Estimated by a model fitted to DFT

C2/c Bi2Se3O10(100)/R-3m Bi2Se3(0001) interface; ML-r²SCAN+rVV10; work of separation (WoS): 0.2 J/m²
Pm-3m Ti3AlC(100)/Pm-3m ScAl3(111) interface; ML-r²SCAN+rVV10; work of separation (WoS): 2.8 J/m²
F-43m VFeSb(110)/F-43m YNiBi(110) interface; ML-r²SCAN+rVV10; work of separation (WoS): 2.1 J/m²
P6_3/mmc ScAl3C3(0001)/P-3m1 La2O2S(0001) interface; ML-r²SCAN+rVV10; work of separation (WoS): 1.6 J/m²